Output of a DFT surrogate (not first-principles results):

| compound | space group | method | c-axis refractive index at 589 nm |
|---|---|---|---|
| C₁₂H₉O₃SbSe | No. 161 | ML-r2SCAN+rVV10 shifted to the HSE06 gap | 1.94 |
| Mn₂SiS₄ | No. 121 | ML-r2SCAN+rVV10 shifted to the HSE06 gap | 2.27 |
| YZnAsO | No. 129 | ML-r2SCAN shifted to the HSE06 gap | 3.12 |
| Sr₂PaS₄ | No. 55 | ML-r2SCAN shifted to the HSE06 gap | 2.32 |
| CsLiGe₄O₉ | No. 36 | ML-r2SCAN shifted to the HSE06 gap | 1.70 |
| Cs₂MgScBr₄Cl₅ | No. 4 | ML-r2SCAN+rVV10 shifted to the HSE06 gap | 1.98 |
| Ba₂CrVO₆ | No. 139 | ML-r2SCAN+U shifted to the HSE06 gap | 2.78 |
| C₇H₄Au₃O₅P | No. 2 | ML-r2SCAN+rVV10 shifted to the HSE06 gap | 2.10 |
| KSbO2Se | P4mm | ML-r2SCAN shifted to the HSE06 gap + spin-orbit coupling | 2.27 |
| Cs₂SrCeF₈ | No. 119 | ML-r2SCAN shifted to the HSE06 gap | 1.56 |
| RbCoI4 | I41/a | ML-r2SCAN+U+rVV10 shifted to the HSE06 gap | 2.34 |
| BaSi2S4 | Ima2 | ML-r2SCAN+rVV10 shifted to the HSE06 gap | 2.27 |
| K₂CoCeF₈ | No. 119 | ML-r2SCAN shifted to the HSE06 gap | 1.68 |
| MnCd₄Te₅ | No. 160 | ML-r2SCAN shifted to the HSE06 gap + spin-orbit coupling | 3.04 |
| Ca₃Sc₂O₆ | No. 139 | ML-r2SCAN+U shifted to the HSE06 gap | 1.95 |
| rhombohedral trimethylindium (C₃H₉In) | - | ML-r2SCAN+rVV10 shifted to the HSE06 gap | 1.69 |
| Ca₁₄ZnCoO₁₆ | No. 123 | ML-r2SCAN+U shifted to the HSE06 gap | 1.86 |
| GdCoSeO₆ | No. 194 | ML-r2SCAN+U shifted to the HSE06 gap | 2.06 |
| Sr₆Ca₂Al₄Ru₂O₁₉ | No. 78 | ML-r2SCAN shifted to the HSE06 gap + spin-orbit coupling | 2.40 |
| Rb3NpS4 | P2/c | ML-r2SCAN shifted to the HSE06 gap | 2.37 |
| Rb₂Si₃P₂Se₂S₁₁ | No. 71 | ML-r2SCAN+rVV10 shifted to the HSE06 gap | 2.25 |
| K₂ZrGaN₃ | No. 72 | ML-r2SCAN shifted to the HSE06 gap | 2.29 |
| Co₂FeSbO₆ | No. 146 | ML-r2SCAN+U+rVV10 shifted to the HSE06 gap | 2.25 |
| MgPoSe₃ | No. 62 | ML-r2SCAN+rVV10 shifted to the HSE06 gap | 4.13 |
| Sr₂ZnN₂ | No. 11 | ML-r2SCAN shifted to the HSE06 gap | 2.82 |
| Ba2SrPb3S6 | P21/c | ML-r2SCAN+rVV10 shifted to the HSE06 gap | 2.89 |
| Rb4La3SbS8 | R-3m | ML-r2SCAN+rVV10 shifted to the HSE06 gap | 2.32 |
| Ac2Mn2O3S2 | I4/mmm | ML-r2SCAN shifted to the HSE06 gap | 2.25 |
| AlTaC₂O₈ | No. 119 | ML-r2SCAN shifted to the HSE06 gap | 1.97 |
| Sr₄OI₆ | No. 186 | ML-r2SCAN+rVV10 shifted to the HSE06 gap | 2.06 |
| Ce(CO₂)F | No. 63 | ML-r2SCAN shifted to the HSE06 gap | 1.77 |
| BaBiO₂I | No. 63 | ML-r2SCAN shifted to the HSE06 gap + spin-orbit coupling | 2.25 |